Estimates, from a fitted model

# ML-estimated Young's modulus E [GPa]; ML-estimated shear modulus μ [GPa]
LaHo1.9Pr0.1NbO7 = 190 74
Eu2Ga2O5 = 140 54
Nb0.15V0.85C = 470 210
HoNi5.5Hf6.5 = 130 44
Nb8.2Te4.8 = 130 48
Ta1.68Mn1.32 (P63/mmc) = 270 100
Ba0.42Ni4I7.3Sn4.7 = 39 15
TiZrCV = 190 73
Ba3LaO8 = 90 33
Ta0.1In0.9 = 40 15
Ti0.2Nb0.8C (Fm-3m, no. 225) = 500 210
DyErYbYSi4O14 = 180 66
Hf0.4Zr0.6B2 = 532 240
GdSn1.29Ge0.71 = 90 36
Al0.9653B1.0047Ti = 320 140
LaAl0.63Ni4.37 = 150 56
Zr0.66Mn2.34 = 180 72
Zr0.56Ta0.44C = 490 200
Ho2Ir4O11 = 190 69
Ti0.66Ta0.33Mn0.01C0.8Ge0.2 = 340 140
Ba0.42Ni4Sb6.6Sn5.4 = 120 46
LiC3H12N2 = 21 9
Ti2AlC0.6N0.4 = 290 120
Lu0.6Y0.4VO4 = 140 54